| Compound | Symmetry | Case | Method | Remark | (-1/0) thermodynamic transition level above the valence band edge [eV] |
|---|---|---|---|---|---|
| TlKO2 | R-3m | Br-on-O substitution (BrO) | ML-HSE06 hybrid DFT | further charges may be stable | 2.28 |
| Gd2LiCsO4 | Cmcm | N-on-O substitution (NO) | ML-DD-RSH-CAM | further charges may be stable | 3.39 |